## Zr2Rh5Ir (Amm2, orthorhombic)
ML-r2SCAN results
bulk modulus: 242 GPa

## ZnSn2 (I4/mcm, tetragonal), Zn and Sn on each other's sites, charge: 0
ML-r2SCAN results
energy to exchange two nearby atoms: 0.63 eV

## Ga–Sb–Te glass (8 at.% Ga, 35 at.% Sb and 57 at.% Te)
an ML model of a learned potential results
density: 5.88 g/cm³

## Zr-O-N glass (N/(N+O) = 0.77)
ML-r²SCAN with HSE06's shift results
remark: a learned potential made the glass; this method failed a lab check
estimated Tauc gap: 2.68 eV

## double perovskite Ba2CaMoO6
ML-r²SCANh results
remark: without LO-TO splitting
highest zone-center phonon: 823 cm⁻¹

## Ge(SO3)2 (P2_1/c, monoclinic), substitutional Ga impurity at the Ge site (GaGe)
ML-HSE06 results
remark: further charges may be stable
transition level above valence band (0/-1): 1.47 eV

## ordered Bi2Se2.625S0.375 (001) (P-1, triclinic)
ML-RPBE results
adsorption energy of C by RPBE: 4.46 eV

## Ge9O2Sn6 (P2_1, monoclinic)
ML-r2SCAN results
shear modulus: 32.7 GPa

## tetragonal PbTiO3 (210) on orthorhombic Bi2GeO5 (100), coincidence cell 2
ML-r²SCAN+rVV10 with HSE06 band edges results
valence offset (film less substrate): 1.29 eV

## Sc4BiRh2Cu (R-3m, rhombohedral)
ML-r2SCAN results
estimated band gap: 0.00 eV

## AlZn2InAgRh2O (P4/mmm, tetragonal)
ML-r2SCAN results
plasma frequency: 4.92 eV

## C2H5FeN2O2S (P2_1/c, monoclinic), interstitial C (C_i) diffusion, ion charge: 2, path: the easiest
ML-HSE06 on a learned potential's paths results
migration barrier: 0.76 eV